Surrogate-model predictions

With ML-predicted r²SCAN+rVV10, we obtain for Ti2O(0001) on CoGa(111) a work of separation of 5.32 J/m². Calculations on Rh(100) on KSnAs(10-10) with ML-predicted r²SCAN+rVV10 (remark: this method failed a lab check: work of separation) yield a work of separation of 2.25 J/m².